| crystal | method | remark | result |
|---|---|---|---|
| LaAl0.5Sc0.5O3/BaTiO3 on GdScO3(001) | an ML model of a dielectric-dependent hybrid with spin–orbit coupling | this method failed a lab check | conduction-band edge of BaTiO₃ above that of LaAl₀.₅Sc₀.₅O₃ -2.92 eV |
| β-Al₀.₂₅In₀.₅Ga₁.₂₅O₃/β-Al₁.₂₅In₀.₂₅Ga₀.₅O₃ heterojunction (substrate: β-Al₀.₅In₀.₂₅Ga₁.₂₅O₃(−201)) | an ML model of a dielectric-dependent hybrid with spin–orbit coupling | this method failed a lab check | conduction-band edge of β-Al₁.₂₅In₀.₂₅Ga₀.₅O₃ above that of β-Al₀.₂₅In₀.₅Ga₁.₂₅O₃ 0.74 eV |
| β-(InₓGa₁₋ₓ)₂O₃ (x = 0.25)/β-AlInₓGa₁₋ₓO₃ (x = 0.5) heterojunction (substrate: β-In₀.₂₅Ga₁.₇₅O₃(010)) | an ML model of a dielectric-dependent hybrid with spin–orbit coupling | this method failed a lab check | conduction-band edge of β-AlIn₀.₅Ga₀.₅O₃ above that of β-In₀.₅Ga₁.₅O₃ 0.53 eV |
| LaInO3/Sr0.5Pb0.5SnO3 on SrTiO3(001) | an ML model of a dielectric-dependent hybrid with spin–orbit coupling | this method failed a lab check | conduction-band edge of Sr₀.₅Pb₀.₅SnO₃ above that of LaInO₃ -1.37 eV |
| SrTiO₃/YScO₃ heterojunction (substrate: AgNbO₃(001)) | an ML model of a dielectric-dependent hybrid with spin–orbit coupling | this method failed a lab check | conduction-band edge of YScO₃ above that of SrTiO₃ 3.08 eV |
| β-AlₓIn₁₋ₓGaO₃ (x = 0.5)/β-(AlₓGa₁₋ₓ)₂O₃ (x = 0.25) heterojunction (substrate: β-AlGaO₃(010)) | an ML model of a dielectric-dependent hybrid with spin–orbit coupling | this method failed a lab check | conduction-band edge of β-Al₀.₅Ga₁.₅O₃ above that of β-Al₀.₅In₀.₅GaO₃ 0.72 eV |
| β-In0.25Ga1.75O3/β-Al1.25In0.25Ga0.5O3 on β-Al0.25In0.25Ga1.5O3(−201) | an ML model of a dielectric-dependent hybrid with spin–orbit coupling | this method failed a lab check | conduction-band edge of β-Al₁.₂₅In₀.₂₅Ga₀.₅O₃ above that of β-In₀.₂₅Ga₁.₇₅O₃ 0.76 eV |
| NaSbO₃/SrSnO₃ heterojunction (substrate: CaZr₀.₅Ge₀.₅O₃(001)) | an ML model of a dielectric-dependent hybrid with spin–orbit coupling | this method failed a lab check | conduction-band edge of SrSnO₃ above that of NaSbO₃ 1.35 eV |
| β-(AlₓGa₁₋ₓ)₂O₃ (x = 0.375)/β-(AlₓGa₁₋ₓ)₂O₃ (x = 0.75) heterojunction (substrate: β-AlIn₀.₅Ga₀.₅O₃(010)) | an ML model of a dielectric-dependent hybrid with spin–orbit coupling | this method failed a lab check | conduction-band edge of β-Al₁.₅Ga₀.₅O₃ above that of β-Al₀.₇₅Ga₁.₂₅O₃ 0.67 eV |
| NaTaO₃/BaₓPb₁₋ₓTiO₃ (x = 0.5) heterojunction (substrate: AgSbO₃(001)) | an ML model of a dielectric-dependent hybrid with spin–orbit coupling | this method failed a lab check | conduction-band edge of Ba₀.₅Pb₀.₅TiO₃ above that of NaTaO₃ -0.60 eV |
| BaZrₓSn₁₋ₓO₃ (x = 0.5)/SrSnO₃ heterojunction (substrate: PrScO₃(001)) | an ML model of a dielectric-dependent hybrid with spin–orbit coupling | this method failed a lab check | conduction-band edge of SrSnO₃ above that of BaZr₀.₅Sn₀.₅O₃ -2.52 eV |
| KₓAg₁₋ₓTaO₃ (x = 0.5)/AgNbO₃ heterojunction (substrate: AgNbO₃(001)) | an ML model of a dielectric-dependent hybrid with spin–orbit coupling | this method failed a lab check | conduction-band edge of AgNbO₃ above that of K₀.₅Ag₀.₅TaO₃ -0.71 eV |
| β-Al₁.₂₅In₀.₅Ga₀.₂₅O₃/β-(AlₓGa₁₋ₓ)₂O₃ (x = 0.375) heterojunction (substrate: β-Al₁.₅Ga₀.₅O₃(010)) | an ML model of a dielectric-dependent hybrid with spin–orbit coupling | this method failed a lab check | conduction-band edge of β-Al₀.₇₅Ga₁.₂₅O₃ above that of β-Al₁.₂₅In₀.₅Ga₀.₂₅O₃ 0.55 eV |
| BaHfₓTi₁₋ₓO₃ (x = 0.25)/SrₓPb₁₋ₓTiO₃ (x = 0.5) heterojunction (substrate: Ba₀.₅Sr₀.₅TiO₃(001)) | an ML model of a dielectric-dependent hybrid with spin–orbit coupling | this method failed a lab check | conduction-band edge of Sr₀.₅Pb₀.₅TiO₃ above that of BaHf₀.₂₅Ti₀.₇₅O₃ 0.17 eV |
| BiScO3/Sr0.5Pb0.5Hf0.5Ti0.5O3 on SrTiO3(001) | an ML model of a dielectric-dependent hybrid with spin–orbit coupling | this method failed a lab check | conduction-band edge of Sr₀.₅Pb₀.₅Hf₀.₅Ti₀.₅O₃ above that of BiScO₃ -0.23 eV |
| Ca₀.₅Pb₀.₅Zr₀.₅Hf₀.₅O₃/LaAlₓSc₁₋ₓO₃ (x = 0.75) heterojunction (substrate: KTaO₃(001)) | an ML model of a dielectric-dependent hybrid with spin–orbit coupling | this method failed a lab check | conduction-band edge of LaAl₀.₇₅Sc₀.₂₅O₃ above that of Ca₀.₅Pb₀.₅Zr₀.₅Hf₀.₅O₃ 0.45 eV |
| BaTiₓGe₁₋ₓO₃ (x = 0.5)/BaTiO₃ heterojunction (substrate: BiAl₀.₇₅Ga₀.₂₅O₃(001)) | an ML model of a dielectric-dependent hybrid with spin–orbit coupling | this method failed a lab check | conduction-band edge of BaTiO₃ above that of BaTi₀.₅Ge₀.₅O₃ -1.09 eV |
| YScO₃/KTaₓNb₁₋ₓO₃ (x = 0.5) heterojunction (substrate: KTaO₃(001)) | an ML model of a dielectric-dependent hybrid with spin–orbit coupling | this method failed a lab check | conduction-band edge of KTa₀.₅Nb₀.₅O₃ above that of YScO₃ -3.22 eV |
| β-Ga₂O₃/β-(AlₓGa₁₋ₓ)₂O₃ (x = 0.75) heterojunction (substrate: β-Ga₂O₃(010)) | an ML model of a dielectric-dependent hybrid with spin–orbit coupling | this method failed a lab check | conduction-band edge of β-Al₁.₅Ga₀.₅O₃ above that of β-Ga₂O₃ 1.46 eV |
| K0.5Na0.5NbO3/SrHf0.5Ti0.5O3 on NaSbO3(001) | an ML model of a dielectric-dependent hybrid with spin–orbit coupling | this method failed a lab check | conduction-band edge of SrHf₀.₅Ti₀.₅O₃ above that of K₀.₅Na₀.₅NbO₃ 1.51 eV |
| BaHfₓTi₁₋ₓO₃ (x = 0.75)/KₓNa₁₋ₓNbO₃ (x = 0.5) heterojunction (substrate: BaSn₀.₇₅Ge₀.₂₅O₃(001)) | an ML model of a dielectric-dependent hybrid with spin–orbit coupling | this method failed a lab check | conduction-band edge of K₀.₅Na₀.₅NbO₃ above that of BaHf₀.₇₅Ti₀.₂₅O₃ -1.22 eV |
| β-Al1.25Ga0.75O3/β-Al0.25In0.25Ga1.5O3 on β-Ga2O3(001) | an ML model of a dielectric-dependent hybrid with spin–orbit coupling | this method failed a lab check | conduction-band edge of β-Al₀.₂₅In₀.₂₅Ga₁.₅O₃ above that of β-Al₁.₂₅Ga₀.₇₅O₃ -1.09 eV |
| LaAlₓSc₁₋ₓO₃ (x = 0.5)/KNbO₃ heterojunction (substrate: NaTa₀.₅Nb₀.₅O₃(001)) | an ML model of a dielectric-dependent hybrid with spin–orbit coupling | this method failed a lab check | conduction-band edge of KNbO₃ above that of LaAl₀.₅Sc₀.₅O₃ -3.54 eV |
| PbSnₓTi₁₋ₓO₃ (x = 0.75)/YScO₃ heterojunction (substrate: LSAT(001)) | an ML model of a dielectric-dependent hybrid with spin–orbit coupling | this method failed a lab check | conduction-band edge of YScO₃ above that of PbSn₀.₇₅Ti₀.₂₅O₃ 2.88 eV |
| LaGaₓSc₁₋ₓO₃ (x = 0.75)/BaₓCa₁₋ₓZrO₃ (x = 0.5) heterojunction (substrate: PbHfO₃(001)) | an ML model of a dielectric-dependent hybrid with spin–orbit coupling | this method failed a lab check | conduction-band edge of Ba₀.₅Ca₀.₅ZrO₃ above that of LaGa₀.₇₅Sc₀.₂₅O₃ -0.99 eV |
| β-Al₀.₂₅In₀.₅Ga₁.₂₅O₃/β-Ga₂O₃ heterojunction (substrate: β-Al₀.₂₅In₀.₂₅Ga₁.₅O₃(−201)) | an ML model of a dielectric-dependent hybrid with spin–orbit coupling | this method failed a lab check | conduction-band edge of β-Ga₂O₃ above that of β-Al₀.₂₅In₀.₅Ga₁.₂₅O₃ -0.05 eV |
| LaₓY₁₋ₓGaO₃ (x = 0.5)/LaScₓY₁₋ₓO₃ (x = 0.25) heterojunction (substrate: BaTiO₃(001)) | an ML model of a dielectric-dependent hybrid with spin–orbit coupling | this method failed a lab check | conduction-band edge of LaSc₀.₂₅Y₀.₇₅O₃ above that of La₀.₅Y₀.₅GaO₃ 1.19 eV |
| PbHf0.25Ti0.75O3/Ca0.5Pb0.5Hf0.5Ge0.5O3 on NaNbO3(001) | an ML model of a dielectric-dependent hybrid with spin–orbit coupling | this method failed a lab check | conduction-band edge of Ca₀.₅Pb₀.₅Hf₀.₅Ge₀.₅O₃ above that of PbHf₀.₂₅Ti₀.₇₅O₃ 2.04 eV |
| KNbO₃/Ba₀.₅Pb₀.₅Zr₀.₇₅Ge₀.₂₅O₃ heterojunction (substrate: KTaO₃(001)) | an ML model of a dielectric-dependent hybrid with spin–orbit coupling | this method failed a lab check | conduction-band edge of Ba₀.₅Pb₀.₅Zr₀.₇₅Ge₀.₂₅O₃ above that of KNbO₃ 2.04 eV |
| Sr0.5Pb0.5Hf0.75Ge0.25O3/SrZr0.25Sn0.75O3 on KNbO3(001) | an ML model of a dielectric-dependent hybrid with spin–orbit coupling | this method failed a lab check | conduction-band edge of SrZr₀.₂₅Sn₀.₇₅O₃ above that of Sr₀.₅Pb₀.₅Hf₀.₇₅Ge₀.₂₅O₃ 0.12 eV |
| BaₓPb₁₋ₓZrO₃ (x = 0.5)/SrₓPb₁₋ₓHfO₃ (x = 0.5) heterojunction (substrate: GdScO₃(001)) | an ML model of a dielectric-dependent hybrid with spin–orbit coupling | this method failed a lab check | conduction-band edge of Sr₀.₅Pb₀.₅HfO₃ above that of Ba₀.₅Pb₀.₅ZrO₃ 0.14 eV |
| KTaₓNb₁₋ₓO₃ (x = 0.75)/LaAlₓSc₁₋ₓO₃ (x = 0.5) heterojunction (substrate: Ba₀.₅Pb₀.₅TiO₃(001)) | an ML model of a dielectric-dependent hybrid with spin–orbit coupling | this method failed a lab check | conduction-band edge of LaAl₀.₅Sc₀.₅O₃ above that of KTa₀.₇₅Nb₀.₂₅O₃ 2.94 eV |